None of the values below was calculated or measured; each is a machine-learned estimate of what the named method would yield. Some random noise has been added.

The value we adopt for the ML-predicted r²SCAN+rVV10 relaxed interfacial work of separation of the Co(0001)/B-type pentoxide-type Ta2O5(100) interface with 0.40 ML of sulfur (remark: this method failed a lab check: a work of adhesion's change between two substrates) is 0.46 J/m^2.
In the case of O on N's site next to Sc on Si's site in beta-Si3N4 (P63/m), the pair binding energy for neutral pair from neutral constituents (energy cost of separating the pair) from ML-predicted HSE06 is 5.06 eV.
For sulfur substituting for Si at the boundary between Si(111) and a film of Sb (arsenic type) (remark: an idealized interface), the ML-predicted r2SCAN interface segregation energy (referenced to the dopant inside the semiconductor, negative if the best interface site attracts it) is -1.5 eV.
The ML-predicted HSE06 number for the binding energy Eb (neutral defects, energy released on pairing) of a vacancy–molybdenum defect pair (V_F–Mo_Ca) in cubic calcium fluoride is about -0.5 eV.
Next is a vacancy of O next to interstitial W in anatase TiO2 (I41/amd), where ML-predicted HSE06 puts the binding energy (positive if they attract) (between neutral defects) at about 0.30 eV.
With exchange and correlation described by ML-predicted HSE06, the binding energy (neutral defects, positive means attraction) for the S_Te–Nb_i center in TeZn is 0.3 eV.
The binding energy (positive if they attract) (between neutral defects) obtained with ML-predicted HSE06 for the complex formed by an O vacancy and vanadium on the Ge site in α-quartz GeO2 (P3121, trigonal) is 0.0 eV.
The incremental binding energy (separate cluster and interstitial minus the combined complex, all neutral) that ML-predicted HSE06 assigns to the complex formed when one ruthenium atom in an interstitial position joins a complex of one vacancy and four Se on adjoining lattice sites in diamond cubic Si (Fd-3m) is 0.6 eV.
The entry for an arsenic–bismuth defect pair (As_O–Bi_O) in alpha-Al2O3 records the ML-predicted HSE06 pair binding energy for neutral defects (isolated defects minus complex) as 2.0 eV.
